Surrogate-model predictions

Within ML-estimated r2SCAN+rVV10, tetragonal Zr5Te4(110) on tetragonal LuVO4(110) (remark: this method failed a lab check: work of separation) is found to have a work of separation of 0.8 J/m².